Estimates for ideal, clean interfaces

With ML-r2SCAN+rVV10, we obtain for bcc W(110)/cubic RbBr(110) (remark: this method failed a lab check: work of separation) a work of separation (WoS) of 0.47 J/m2. With ML-r2SCAN+rVV10, we obtain for hexagonal HfB2(0001)/hexagonal Pd2Si(11-21) a work of separation (WoS) of 4.31 J/m2. Calculations on trigonal NiTe2(0001)/cubic ZrRu(110) with ML-r2SCAN+rVV10 yield a work of separation (WoS) of 2.44 J/m2. Calculations on tetragonal NbPd3(112)/monoclinic HfS3(001) with ML-r2SCAN+rVV10 (remark: this method failed a lab check: work of separation) yield a work of separation (WoS) of 1.43 J/m2. Calculations on hexagonal Ti2InN(0001)/B2 ErMg(111) with ML-r2SCAN+rVV10 yield a work of separation (WoS) of 3.29 J/m2. With ML-r2SCAN+rVV10, we obtain for Ca(001) on a MnP-type NiGe(210) substrate (remark: this method has passed no lab check, and failed one on pairs that react) an interfacial cleavage energy of 2.25 J/m2. With ML-r2SCAN+rVV10, we obtain for trigonal SrMg2As2(0001)/orthorhombic AgCuS(001) a work of separation (WoS) of 1.15 J/m2. With ML-r2SCAN+rVV10, we obtain for hexagonal LiPd(0001)/hexagonal AlN(11-20) (remark: this method failed a lab check: work of separation) a work of separation (WoS) of 1.64 J/m2. Calculations on I4/mmm In(101) on P21/c Ca3WO6(001) with ML-r2SCAN+rVV10 (remark: this method failed a lab check: work of separation) yield a work of separation (WoS) of 0.88 J/m2. With ML-r2SCAN+rVV10, we obtain for fcc Cu(100)/antiperovskite K3OI(100) (remark: this method failed a lab check: work of separation) a work of separation (WoS) of 1.09 J/m2. With ML-r2SCAN+rVV10, we obtain for hexagonal Ti2GaC(10-10)/rhombohedral LaCuO3(10-14) a work of separation (WoS) of 3 J/m2. With ML-r2SCAN+rVV10, we obtain for cubic V3Sb(110)/tetragonal LaCuOSe(102) (remark: this method failed a lab check: work of separation) a work of separation (WoS) of 2.71 J/m2. With ML-r2SCAN+rVV10, we obtain for orthorhombic CrB(111)/tetragonal Nb3B2(110) a work of separation (WoS) of 4.77 J/m2. Calculations on tetragonal Sn(100)/hexagonal YGa2(11-20) with ML-r2SCAN+rVV10 yield a work of separation (WoS) of 1.49 J/m2. With ML-r2SCAN+rVV10, we obtain for Rh(111) on a CrB-type VB(101) substrate (remark: this method has passed no lab check, and failed one on pairs that react) an interfacial cleavage energy of 4.78 J/m2. With ML-r2SCAN+rVV10, we obtain for Fm-3m Pt(111) on Fd-3m NdPt2(100) a work of separation (WoS) of 3.85 J/m2. Calculations on tetragonal TiAlN2(001) [rock salt (100)]/tetragonal TiH2(112) with ML-r2SCAN+rVV10 yield a work of separation (WoS) of 2.29 J/m2. With ML-r2SCAN+rVV10, we obtain for trigonal Ta2C(0001)/fcc Pt(111) a work of separation (WoS) of 6.3 J/m2. Calculations on orthorhombic Ag2BaSnS4(100)/β-NaN3(01-12) with ML-r2SCAN+rVV10 yield a work of separation (WoS) of 0.33 J/m2. Calculations on orthorhombic AuSn4(010)/trigonal NiTe2(0001) with ML-r2SCAN+rVV10 yield a work of separation (WoS) of 0.53 J/m2. With ML-r2SCAN+rVV10, we obtain for chalcopyrite AgAlTe2(110)/cubic Th3P4(110) a work of separation (WoS) of 1.08 J/m2. Calculations on Mn5Si3-type Y5Si3(0001)/hexagonal WC(10-10) with ML-r2SCAN+rVV10 yield a work of separation (WoS) of 3.02 J/m2. With ML-r2SCAN+rVV10, we obtain for Ti(0001) on HfO2(100) (polar orthorhombic hafnia structure) (remark: this method failed a lab check: a work of adhesion's change between two substrates) an interfacial cleavage energy of 3.08 J/m2. Calculations on orthorhombic Ag2O3(010)/orthorhombic GeSe(001) with ML-r2SCAN+rVV10 yield a work of separation (WoS) of 2.89 J/m2.